formula & space group & functional & intraband plasma frequency [eV] \\
\hline
MoIn7Y15O8 & R-3m, No. 166 & ML-DFT (r2SCAN) & 1.9 \\